Estimates, from a fitted model

# ML-estimated energy gap [eV]; ML-estimated thermal conductivity λ [W/(m K)]
KCo3O4 1.7, 5.1
IrRb2Br6O18 (R-3, No. 148) 2.2, 1.35
BiYbLi (F-43m, No. 216) 0.33, 2.10
Rb3La0.98Pr0.02I6 3.9, 0.491
Cu4GeS4 1.7, 1.12
Cs2TeH4I2 3.9, 0.90
Cs2SnBr1.5Cl4.5 4.0, 0.64
Cr3TaI9BrCl8 1.1, 0.76
CsF0.15Cl0.85 7.9, 0.57
Ca3C0.45Ge0.55O 0.9, 1.61
ZnCa2Sb2 0.71, 1.44
Fe2Se3O8 2.7, 2.87
Na2H3Si0.3C2.7N3O4 (P-1, No. 2) 5.1, 1.76
Sr6Cd2In4Se13S 2.3, 0.61
PbBi0.91Sb1.09Te4 0.19, 0.91
KBr0.2Cl0.8 7.8, 3.64
InHg4As5.3Br0.7 0.64, 0.80
Cu0.7929Ag0.0881Ga5.544Se7.575 1.9, 2.48
Ga2MnSr4Ba3O11 2.9, 1.45
Zn0.99Ba0.01Se 2.7, 10.2
CdSr2Se3 2.6, 1.19
GeS0.9Se0.1 1.5, 1.46
Sn0.7Ge0.3Sb2Te4 0.36, 0.63
Ag8Si0.96Eu0.04S6 1.6, 0.273